Machine-learning estimates:

Calculations on CuAlS2 in I-4m2 with ML-r2SCAN (remark: without LO-TO splitting) yield a maximum zone-center phonon frequency (no LO-TO splitting) of 470 cm-1. Calculations on Cu2NiO3 in Immm with ML-PBEsol+U (remark: without LO-TO splitting) yield a maximum zone-center phonon frequency (no LO-TO splitting) of 526 cm-1. With ML-r2SCAN, we obtain for K2CO3 in P21/c (remark: without LO-TO splitting) a maximum zone-center phonon frequency (no LO-TO splitting) of 1472 cm-1. With ML-r2SCAN+U, we obtain for Mn2SiO4 in Pbam (remark: without LO-TO splitting) a maximum zone-center phonon frequency (no LO-TO splitting) of 757 cm-1.